| Compound | Theory | Remark | n-type Schottky barrier height [eV] |
|---|---|---|---|
| NiGe(001) (Pnma) contact on La₂Hf₂O₇(110) (Fd3̄m) | ML-r2SCAN+rVV10 with HSE06 band edges | this method failed a lab check | 2.14 |
| IrO₂(100) (P4₂/mnm) contact on AlN(101̄0) (P6₃mc), coincidence cell 2 | ML-r2SCAN+rVV10 with HSE06 band edges | this method failed a lab check | 3.74 |
| Fm-3m Pd(111) on Fm-3m SrTe(100) | ML-r2SCAN+rVV10 with HSE06 band edges | this method failed a lab check | 0.89 |
| Nb₂B₃(010) (Cmcm) contact on BaSi₂O₅(100) (Pnma) | ML-r2SCAN+rVV10 with HSE06 band edges | this method failed a lab check | 0.90 |
| Na(100) (Im3̄m) contact on RbErS₂(0001) (R3̄m) | ML-r2SCAN+rVV10 with HSE06 band edges | this method failed a lab check; 4f levels left out | 2.24 |
| NiSi(111) (Pnma) contact on MoO₃(100) (Pnma) | ML-r2SCAN+rVV10 with HSE06 band edges | this method failed a lab check | 0.26 |
| Fm-3m LaTe(100) on P42/mnm GeO2(110), fit 4 | ML-r2SCAN+rVV10 with HSE06 band edges | this method failed a lab check | 0.08 |
| P42/mnm TaO2(100) on P21/m V2O5(001) | ML-r2SCAN+rVV10 with HSE06 band edges | this method failed a lab check | 0.29 |
| I4/mcm Mo5Ge3(110) on Fm-3m SrO(100) | ML-r2SCAN+rVV10 with HSE06 band edges | this method failed a lab check | 1.43 |
| C2/m Ni3Sn4(100) on Aea2 Si2CN4(100) | ML-r2SCAN+rVV10 with HSE06 band edges | this method failed a lab check | 3.42 |
| SrSn(111) (Cmcm) contact on BaZrO₃(110) (Pm3̄m), coincidence cell 2 | ML-r2SCAN+rVV10 with HSE06 band edges | this method failed a lab check | 0.38 |
| SrTl(110) (Pm3̄m) contact on KMgF₃(100) (Pm3̄m) | ML-r2SCAN+rVV10 with HSE06 band edges | this method failed a lab check | 2.10 |